These calculated values have been blurred a little, so none is exact

zinc-blende ZnS in F-43m, Cl on S's site next to a vacancy of Zn
functional: approximate HSE
pair binding energy (positive if bound) for EF at the CBM: 1.38 eV

α-quartz SiO₂, Kᵢ-Al_Si pair
functional: approximate HSE
remark: the host may rearrange around Al_Si–K_i(-2); some electrons of Al_Si–K_i(-2) may be the host's own; the host may rearrange around K_i(-1)
pair binding energy (positive if bound) for Al_Si⁻ + Kᵢ⁻ → (Al_Si–Kᵢ)²⁻: 0.03 eV

zinc blende GaP in F4̄3m, V_P-V_Ga pair
functional: approximate HSE
remark: v_Ga can rearrange into a lower defect; v_P can rearrange into a lower defect
pair binding energy (positive if bound) for V_Ga²⁻ + V_P⁻ → (V_Ga–V_P)³⁻: 1.83 eV

tetragonal SrTiO₃, Na_Sr-Mg_Ti pair
functional: approximate HSE
remark: sensitive to the host's soft mode; the perfect host can distort, which the reference lacks
pair binding energy (positive if bound) for Mg_Ti²⁻ + Na_Sr⁻ → (Mg_Ti–Na_Sr)³⁻: 0.3 eV